Cl2H14N14Sn in C2/c by ML-HSE06 -> predicted energy gap 4.89 eV